# Learned estimates of DFT results for possibly hypothetical materials (not calculations)

ML-r2SCAN+rVV10 predicts that Cl2Mn in P-3m1 has an ωLO,max at Γ of 290 1/cm.
ML-r2SCAN predicts that InO6Rh3 in R-3 has an ωLO,max at Γ of 654 1/cm.